Surrogate-model predictions

Crystal	Symmetry	System	Theory	Remark	Thermodynamic charge transition level (+1/0) from the valence band [eV]
wurtzite GaN	P63mc	Cu_Ga-Sn_Ga pair	surrogate HSE06	shallow levels aren't counted	0.29